Within ML-r²SCAN+rVV10, Sr3LiMg2O2 (space group P-42m, No. 111) is found to have a bulk modulus under hydrostatic loading of 37 GPa. C12H10BiI3N2 (space group P-1, No. 2) was studied in ML-r²SCAN+rVV10, where its bulk modulus under hydrostatic loading equals 12 GPa. Mg5In7Ag8Sn (space group P4/mmm) was studied in ML-r²SCAN, where its Fermi-level density of states equals 0.32 per eV per atom. Within ML-r²SCAN with HSE06 band edges, Nd_{Ga} in GaAl3N4 (space group P-43m, No. 215) (remark: further charges may be stable; 4f levels left out) is found to have a charge-state transition level (1+/0) under the CBM of 4.0 eV.